Calculated results with some random noise added

approximate HSE06 predicts that Ti substituting for Hf next to an extra N atom between lattice sites in monoclinic HfO2 (remark: Ti_Hf–N_i(-3) can rearrange into a lower defect; a lower state of Ti_Hf–N_i(-4) may be missing; Ti_Hf–N_i can rearrange into a lower defect) has a -3/-4 level, VBM-referenced of 4.52 eV.
approximate HSE06 predicts that Sr at a site normally held by Hf paired with Sr on the Hf sublattice at nearest-neighbour distance in HfZrO4 (Pc) (an ordered alloy) (remark: the host may rearrange around Sr_Hf–Sr_Hf(0)) has a transition level above valence band (0/-2) of 0.79 eV.